Compound; Symmetry; Theory; Abbe number
Co3 O6 Y1; C2/m; ML-r2SCAN+U shifted to the HSE06 gap; 23.1
K3BiCl6; P42/m; ML-r2SCAN shifted to the HSE06 gap + SOC; 16.7
Cr1 Mg1 Nb1 O4; Imma; ML-r2SCAN+U shifted to the HSE06 gap; 10.5
O8 V2 Zn3; P21; ML-r2SCAN shifted to the HSE06 gap; 23.9
C9H8OS; P212121; ML-r2SCAN+rVV10 shifted to the HSE06 gap; 18.3
CsRbOsF6; P312; ML-r2SCAN shifted to the HSE06 gap; 63
C8H17BrF2N3O2Se; P-1; ML-r2SCAN+rVV10 shifted to the HSE06 gap; 31.0
Cs1 F6 In1 K1 Rb1; P2; ML-r2SCAN shifted to the HSE06 gap; 88
C11H13BrTb2O; P21; ML-r2SCAN+rVV10 shifted to the HSE06 gap; 22.8
C9H3HoO6; P4322; ML-r2SCAN+rVV10 shifted to the HSE06 gap; 25.8
Mg2(SeO3)Br2; Pnma; ML-r2SCAN shifted to the HSE06 gap; 34.7
Cu5 H2 N2 O6 U1; C2/c; ML-r2SCAN+rVV10 shifted to the HSE06 gap; 11.6
H1 In1 O5 Te1; P-1; ML-r2SCAN shifted to the HSE06 gap; 33.0
Cu2 Sr1 Te2; P-3m1; ML-r2SCAN+rVV10 shifted to the HSE06 gap; 8.1
Li6NClBr2; C2/m; ML-r2SCAN shifted to the HSE06 gap; 20.2
Ga1 Sc8 Se40 Tl7 Zr8; C2/m; ML-r2SCAN+rVV10 shifted to the HSE06 gap; 6.7
CsSrPO4; Pnma; ML-r2SCAN shifted to the HSE06 gap; 68
Na6Be8MoO14; P21; ML-r2SCAN shifted to the HSE06 gap; 32.5
C13H14N4O3S; P-1; ML-r2SCAN+rVV10 shifted to the HSE06 gap; 18.1
K2CuC3N3; Fdd2; ML-r2SCAN shifted to the HSE06 gap; 20.8
Cr1 Mo1 O12 V3; C2; ML-r2SCAN+U shifted to the HSE06 gap; 13.4
TlSb3O8; P21/c; ML-r2SCAN shifted to the HSE06 gap; 25.1
Cl6 K1 Li1 U1; P312; ML-r2SCAN+U shifted to the HSE06 gap; 35.2
Ag3 C6 K2 Li1 N6; P-31m; ML-r2SCAN shifted to the HSE06 gap; 18.1